Machine-learning estimates, not calculations

ML-predicted HSE06 run on zinc-blende InP, complex of Mg at an In site and Nb replacing an In atom (remark: shallow levels aren't counted) finished: +1/0 thermodynamic level (from VBM) = 1.03 eV
surrogate HSE06 run on zinc-blende ZnSe (space group F-43m), substitutional Cl on the Se site and Mn at an interstitial site on neighbouring sites finished: binding energy (positive if they attract) (between neutral defects) = 0.75 eV
estimated HSE06 run on polar orthorhombic HfO2, Ta at a site normally held by Hf with one N atom in an interstitial position as its nearest neighbour finished: binding energy of the pair in charge state -3 = 0.37 eV
estimated HSE06 run on zinc-blende GaAs (space group F-43m), O substituting for As next to O in place of one As atom finished: binding energy for all-neutral constituents = 1.29 eV
ML-r2SCAN run on wurtzite GaN, interstitially diffusing Ge in the 0 charge state finished: migration barrier = 1.08 eV
ML-estimated r2SCAN run on CoSi2 (space group Fm-3m), yttrium hopping via vacancies, fluorite-type, on Si's site, paired with a vacancy of Si finished: migration barrier = 2.32 eV
estimated HSE06 run on sinoite (Si2N2O), complex of nitrogen in place of one oxygen atom and a Ni_i interstitial (remark: shallow levels aren't counted) finished: thermodynamic 0/-1 level above the valence band = 3.7 eV
estimated HSE06 run on antiferrodistortive SrTiO3, Mo occupying one Sr site and Sc at a site normally held by Ti side by side finished: fixed-charge binding energy for Mo_Sr(0) + Sc_Ti(-1) → Mo_Sr–Sc_Ti(-1) = 0.03 eV